Values estimated by a neural network (not first-principles results)

rhombohedral Li2Zr(IO3)6 (R-3), at T = 300 K
functional: ML-r²SCAN
lattice thermal diffusivity (D_lat): 0.62 mm²/s

triclinic Mg2Si7Sn2Sb3As6 (P-1), at T = 300 K
functional: ML-r²SCAN+rVV10
lattice thermal diffusivity (D_lat): 2.51 mm²/s